In place of calculations or measurements, all entries below give a machine-learned model's estimate of what the named method would yield. Some random noise has been added.

Question: For the (Ru$_{Ga}$ + Ni$_{i}$) complex in wurtzite gallium nitride, what is the pair binding energy (neutral defects, > 0 is attractive) in estimated hybrid DFT (HSE06)? Answer: 1.40 eV.
For bismuth at a site normally held by Se as a nearest neighbour of the Se vacancy in WSe2 monolayer, the estimated hybrid DFT (HSE06) binding energy (energy released when two neutral defects form a neutral pair) is about 0.6 eV.
The value we adopt for the estimated hybrid DFT (HSE06) binding energy (neutral pair from neutral constituents, positive means attraction) of Bi on Si's site next to Sr on Ge's site in zinc-blende SiGe (F-43m, an ordered alloy) is 1.9 eV.
If estimated hybrid DFT (HSE06) is used for a single cobalt interstitial trapped by a vacancy with one P on neighbouring lattice sites in α-Ge (remark: all defects neutral), the resulting stepwise interstitial binding energy is 3.7 eV.
Going by estimated r2SCAN+rVV10, the interfacial work of separation (both surfaces relaxed, impurity retained by the one that binds it more strongly) for PtCoO2(01-12) coated with Ni(001), with sulfur at a coverage of 0.86 ML at the boundary (remark: this method has passed no lab check, and failed one on pairs that react) should be about 0.9 J m⁻².
For reference, the estimated r2SCAN+rVV10 relaxed work of separation (cost per unit area of detaching the film, with the impurity on the more favourable face) for the Ni(001)/bixbyite-type In2O3(110) boundary decorated with 2/3 ML of carbon (remark: this method failed a lab check: a work of adhesion's change between two substrates) is 1.7 J m⁻².
Our estimated hybrid DFT (HSE06) estimate of the interstitial detachment energy (cost of moving the added interstitial far from the cluster, all species neutral) for the complex formed when a single lithium interstitial joins a monovacancy with three Al substituted in its first shell in diamond cubic Si (Fd-3m) is 1.3 eV.
We consider Cu(001) on Al-terminated V2AlC(0001) with carbon at a coverage of 0.62 ML between them (remark: not checked against measurements), for which the estimated DFT (r2SCAN) work of separation (relaxed separated slabs minus the joined interface, per unit area, with the impurity on its preferred side) is about 1.4 J m⁻².
Entry for a defect pair of B on the Mg site and Li on the Mg site in magnesium oxide (MgO): estimated hybrid DFT (HSE06) association energy for neutral defects (positive means attraction) = 5.22 eV.
The estimated hybrid DFT (HSE06) data give the binding energy (positive if they attract) (between neutral defects) for Ni at an interstitial site next to Pt at an interstitial site in cubic In2O3 as 1.2 eV.
As for an interstitial silver atom at the junction of IrSi (MnP type) and Si(110) (remark: an idealized interface), the solute segregation energy (energy with the dopant at its preferred interface site less that with it in the semiconductor) with estimated DFT (r2SCAN) comes out at about -1.23 eV.
In estimated hybrid DFT (HSE06), the binding energy of the complex for neutral pair from neutral constituents (positive = bound) associated with La on Ge's site next to Li on Ge's site in zinc-blende SiGe (F-43m, an ordered alloy) is about 2.2 eV.
Here the binding energy of the complex (positive if bound) for neutral pair from neutral constituents for Pd on Ge's site next to interstitial Co in zinc-blende SiGe (F-43m, an ordered alloy) is given by estimated hybrid DFT (HSE06) as about 1.80 eV.
In the case of an adsorbed nitrogen atom and rhenium on the W sublattice side by side in WS2 monolayer, the pair binding strength (energy by which the neutral pair lies below its separate neutral constituents) from estimated hybrid DFT (HSE06) is about -0.2 eV.
When H_O-Nbᵢ in monoclinic gallia is treated with estimated hybrid DFT (HSE06), the complex binding energy (neutral pair from neutral constituents, energy cost of separating the pair) is 0.3 eV.
